These calculated values have been blurred a little, so none is exact.

The approximate DFT (r2SCAN) data give the lowest energy found relative to the nearest pair (charge +2, 4.93 Å apart) for the chlorine-chlorine pair (ClSe–ClSe) in 2H-tungsten(IV) selenide (P6$_3$/mmc) (remark: Cl_Se–Cl_Se(+2) has its parts in two layers) as about 0.09 eV.
If you need the lowest energy found relative to the nearest pair (charge -4, 4.18 Å apart) for the carbon-strontium pair (CO–SrHf) in hafnium dioxide (Pca2$_1$), approximate DFT (r2SCAN) gives -1.0 eV.
Question: For the magnesium-vacancy pair (MgAl–VAl) in rhombohedral lanthanum aluminum oxide, what is the lowest energy found relative to the nearest pair (charge -4, 5.37 Å apart) in approximate DFT (r2SCAN)? Answer: -0.26 eV.
If approximate DFT (r2SCAN) is used for the carbon-phosphorus pair (CSi–PSi) in 3C-carborundum (F$\bar{4}$3m), the resulting lowest energy found relative to the nearest pair (charge +1, 4.36 Å apart) is -0.02 eV.
Based on approximate DFT (r2SCAN), the lowest energy found relative to the nearest pair (charge 0, 4.7 Å apart) for the selenium-zinc pair (SeAs–ZnGa) in cubic gallium(III) arsenide is estimated at about 0.3 eV.
For a carbon divacancy (VC–VC) in 4H-carborundum, the lowest energy found relative to the nearest pair (charge 0, 4.36 Å apart) expected from approximate DFT (r2SCAN) is about 1.79 eV.
We consider C on O's site next to Ta on Hf's site in HfO2 (Pca21), for which the approximate DFT (r2SCAN) lowest energy found relative to the nearest pair (charge -1, 4.47 Å apart) is 1.31 eV.
The entry for the fluorine-magnesium pair (FO–MgHf) in ferroelectric orthorhombic hafnium dioxide records the approximate DFT (r2SCAN) lowest energy found relative to the nearest pair (charge -1, 4.8 Å apart) as about 0.35 eV.
If you need the lowest energy found relative to the nearest pair (charge +3, 3.57 Å apart) for the fluorine-vacancy pair (FO–VO) in rhombohedral lanthanum aluminum oxide, approximate DFT (r2SCAN) gives -0.09 eV.
The predicted lowest energy found relative to the nearest pair (charge 0, 3.23 Å apart) for the carbon-silicon pair (CN–SiGa) in wurtzite gallium(III) nitride (P6$_3$mc), using approximate DFT (r2SCAN), is 0.5 eV.
The approximate DFT (r2SCAN) result for the lowest energy found relative to the nearest pair (charge -1, 4.93 Å apart) of the phosphorus-vacancy pair (PSe–VSe) in 2H-tungsten(IV) selenide (P6$_3$/mmc) is about -0.23 eV.
Note on a tin-vacancy complex (SnSi–VSi) in diamond cubic elemental silicon (Fd$\bar{3}$m): lowest energy found relative to the nearest pair (charge 0, 3.85 Å apart) with approximate DFT (r2SCAN) is about 0.9 eV.
Result for the fluorine-zirconium pair (FO–ZrSc) in cubic scandium(III) oxide (Ia$\bar{3}$), approximate DFT (r2SCAN) level, lowest energy found relative to the nearest pair (charge +2, 4.2 Å apart): -0.2 eV.
